C7H7BrSe in Pna21 by ML-r2SCAN+rVV10 => B0 10.5 GPa